Values estimated by a neural network:

Crystal; Functional; Remark; Result
amorphous S72Ge28; an ML model of a learned potential; -; dens. 2.30 g/cm³
amorphous Nb49Zr31Ta20 oxide; ML-r2SCAN+rVV10; a learned potential made the glass; modulus of elasticity in tension 90 GPa